A fitted model's guesses for known or invented materials

Calculations on Ca3Fr4Br10 (space group I4/mmm) with ML-r²SCAN+rVV10 yield a formation energy per atom of -2.22 eV atom⁻¹.